SnSr2F6 (I4/mmm, tetragonal), point defect Li_Sr by ML-r2SCAN with HSE06 band edges (remark: further charges may be stable) => transition level ε(0/1−) measured from the VBM 1.48 eV
Li3Co4O8 (R-3m), (0001) surface by ML-r2SCAN+U+rVV10 => VBM depth below vacuum 3.74 eV